Calculated results with some random noise added

gallium(III) nitride, V_Ga-F_i associate | approximate HSE06 (remark: v_Ga–F_i(0) can rearrange into a lower defect; v_Ga–F_i can rearrange into a lower defect; F_i can rearrange into a lower defect) | E_b (positive means attraction) for V_Ga[+1] + F_i[−1] -> (V_Ga-F_i)[0]: 3.08 eV
monoclinic hafnia (space group P21/c), F_O-La_Hf associate | approximate HSE06 | ε(+1/0) − E_v: 0.89 eV